# Surrogate-model predictions for possibly hypothetical materials

Calculations on 1L-BiOBr in contact with As(01-12) with ML-r2SCAN+rVV10 yield a rigid work of separation of 0.3 J/m2. With ML-r2SCAN+rVV10, we obtain for 1L-BiOI in contact with NiAl(110) a rigid work of separation of 0.3 J/m2.